README: all listed values are machine-learned estimates of what the stated method would give and should not be cited as calculations or measurements. Some random noise has been added.

We consider the Na_i defect at the interface between Mo3Ge and Si(111) (remark: an idealized interface), for which the surrogate r2SCAN interfacial segregation energy (energy at the preferred interface site, taking the semiconductor interior as zero) is -1.51 eV.
The surrogate r2SCAN result for the dopant segregation energy of the Nb3Ge/Ge(110) heterointerface hosting an extra F atom between lattice sites (remark: an idealized interface) is about -0.8 eV.
The surrogate r2SCAN number for the dopant segregation energy (best interface site relative to the semiconductor interior, negative if the interface is preferred) of a single Mg atom replacing Ge at the buried interface of ScGe-covered Ge(111) (remark: an idealized interface) is -1.0 eV.
For the segregation energy (dopant energy at the best interface site minus that inside the semiconductor) of one B atom in an interstitial position at the interface of Si(111) with an overlayer of W (remark: an idealized interface), surrogate r2SCAN yields -4.5 eV.
Next is the Be_Ge substitutional defect located at the Ge(111)/TaN (rock salt) boundary (remark: an idealized interface), where surrogate r2SCAN puts the best-site segregation energy (interface minus semiconductor interior) at about -0.9 eV.
For the Ti3Pd5 (relaxed from COD 1522190)/Si(110) interface with one N atom in an interstitial position (remark: an idealized interface), surrogate r2SCAN gives the segregation energy (minimum dopant energy over interface sites minus its energy within the semiconductor) as about -1.08 eV.
Surrogate r2SCAN | the P_Si substitutional defect where TaS2 meets Si(001) (remark: an idealized interface) | segregation energy per dopant atom | about -0.8 eV
In this work, the best-site segregation energy (interface minus semiconductor interior) for Zn on the Si sublattice at the buried interface of amorphous Zr0.9Y0.1O1.95-covered Si(001) (remark: an idealized interface; a learned potential made the glass) at the surrogate r2SCAN level is 0.1 eV.
Applied to a single Cl interstitial sitting between the Y (hcp) film and the Si(110) surface (remark: an idealized interface), surrogate r2SCAN gives the interfacial segregation energy (energy at the preferred interface site, taking the semiconductor interior as zero) as -4.2 eV.
The surrogate r2SCAN number for the segregation energy (dopant energy at the best interface site minus that inside the semiconductor) of one Zr atom in an interstitial position at the Hf3Ge2/Ge(110) interface (remark: an idealized interface) is -3.0 eV.
Surrogate r2SCAN puts the interface segregation energy (lowest-energy interface site minus semiconductor bulk site) for an interface between HfC and SiGe(001) containing interstitial N (remark: an idealized interface) at -3.8 eV.
With surrogate r2SCAN, the segregation energy per dopant atom for Ge on the Si sublattice at the interface of Si(110) with an overlayer of Gd3Si5 (AlB2 type with ordered vacancies) (remark: an idealized interface) is 0.07 eV.
The interface segregation energy that surrogate r2SCAN assigns to the Mo/Si(110) heterointerface hosting Pt at an interstitial site (remark: an idealized interface) is -2.72 eV.
